{"formula": "AcTi4Tc2O14", "sg": "No. 215", "xc": "ML-DFT (r2SCAN)", "electronic contribution to the dielectric constant from r2SCAN": 9.7}
{"formula": "FrAgPuS3", "sg": "Cmcm", "xc": "ML-hybrid DFT (HSE06)", "high-frequency dielectric constant": 5.94}
{"formula": "CdBiSeF3", "sg": "No. 11", "xc": "ML-DFT (r2SCAN)", "high-frequency dielectric constant": 4.79}
{"formula": "SnGeBi4Te8", "sg": "No. 148", "xc": "ML-DFT (r2SCAN)", "electronic contribution to the dielectric constant from r2SCAN": 26.7}
{"formula": "Ba5P2RhF11", "sg": "No. 4", "xc": "ML-DFT (r2SCAN)", "high-frequency dielectric constant": 3.60}
{"formula": "Cs4Rb2S3", "sg": "Pnma", "xc": "ML-r2SCAN and r2SCAN+rVV10", "high-frequency dielectric constant": 3.51}
{"formula": "Sr2Co2O5", "sg": "No. 62", "xc": "ML-hybrid DFT (HSE06)", "high-frequency dielectric constant": 4.56}
{"formula": "Sr5Ca5Ga2S16", "sg": "No. 10", "xc": "ML-DFT (r2SCAN)", "high-frequency dielectric constant": 4.84}
{"formula": "RbZnCr2Pd4O14", "sg": "No. 1", "xc": "ML-hybrid DFT (HSE06)", "high-frequency dielectric constant": 6.04}
{"formula": "Y3Zr7PS17", "sg": "No. 164", "xc": "ML-r2SCAN and r2SCAN+rVV10", "high-frequency dielectric constant": 7.61}
{"formula": "YIn(AsO4)2", "sg": "No. 119", "xc": "ML-DFT (r2SCAN)", "high-frequency dielectric constant": 3.57}
{"formula": "MgZn2O3", "sg": "No. 62", "xc": "ML-DFT (r2SCAN)", "electronic contribution to the dielectric constant from r2SCAN": 3.69}
{"formula": "La4N2Se2S", "sg": "C2/m", "xc": "ML-DFT (r2SCAN)", "high-frequency dielectric constant": 6.69}
{"formula": "Sm2Ge2O7 (samarium pyrogermanate)", "sg": "No. 12", "xc": "ML-DFT (r2SCAN)", "electronic contribution to the dielectric constant from r2SCAN": 3.34}
{"formula": "PbVOF5", "sg": "No. 57", "xc": "ML-hybrid DFT (HSE06)", "high-frequency dielectric constant": 3.00}
{"formula": "GeTe2 (germanium ditelluride)", "sg": "No. 43", "xc": "ML-hybrid DFT (HSE06)", "high-frequency dielectric constant": 8.5}